Neural-network predictions for known or invented materials:

ML-DFT (r2SCAN) run on crystalline Zr3ScC4 on amorphous ZrO2 with 4.5 O/nm² between them (remark: a learned potential made the glass) finished: unrelaxed work of separation = 3.9 J/m²
ML-r²SCAN+rVV10 run on Na7Sc8SbS18 [C2/m], (100) surface finished: surface energy = 0.5 J/m2
ML-DFT (r2SCAN) run on hexagonal La2Mg6Cu3 [P-62m, No. 189] finished: plasma frequency = 3.6 eV
ML-r²SCAN+rVV10 run on Os(10-10) contact to single-layer GeSe finished: unrelaxed work of separation = 3.7 J/m²
ML-r²SCAN with HSE06 band edges run on rhombohedral Li4TaNb3O12 [R3, No. 146], lithium on the niobium site (Li_{Nb}), in the growth that favours it most (remark: further charges may be stable) finished: formation energy with Fermi level in mid gap = 3.1 eV
ML-r²SCAN+rVV10 run on Fe(100) contact to single-layer BiOCl finished: unrelaxed work of separation = 0.6 J/m²
ML-DFT (r2SCAN) run on Ca8AuZn2 [C2/m] finished: estimated band gap = 0.0 eV
ML-hybrid DFT (HSE06) run on cubic Na2SrN6 [Pa-3, No. 205] finished: estimated band gap = 3.4 eV
ML-r²SCAN+rVV10 run on NiAl(110) contact to single-layer MoTe2 finished: unrelaxed work of separation = 0.8 J/m²
ML-r²SCAN+rVV10 with HSE06 band edges run on P-62m TaN(10-11) on Pm-3m CsPbCl3(100) (remark: this method failed a lab check) finished: electron barrier = 0.5 eV
ML-r²SCAN+rVV10 run on triclinic C18H10F12I2N2 [P-1, No. 2] finished: energy of formation = -0.6 eV/atom
ML-DFT (r2SCAN) run on hafnium yttrium titanium oxide glass (Hf0.64Y0.21Ti0.15O1.895) (remark: a learned potential made the glass) finished: static dielectric constant = 20
ML-r²SCAN+rVV10 run on amorphous Y64Al31Hf5 oxide (remark: a learned potential made the glass) finished: Young's modulus = 120 GPa
ML-LAK run on triclinic CuCdSnGeSiAs5 [P1, No. 1] finished: energy of formation = -0.1 eV/atom
ML-hybrid DFT (HSE06) run on orthorhombic MgSn2O3 [Pnma, No. 62], tin vacancy (V_{Sn}) (remark: further charges may be stable) finished: transition level above valence band (0/-1) = 0.0 eV
ML-DFT (r2SCAN) run on tetragonal Ba2Sr3Ga3Fe3Ge10 [P4/mmm, No. 123] finished: shear modulus = 35 GPa